CuRuSb (space group I4/mmm)
functional: ML-r2SCAN
interband ε2 (2 eV): 18

PtZr12Al3 (space group P4/mmm)
functional: ML-r2SCAN
reflectance (450 nm): 55 %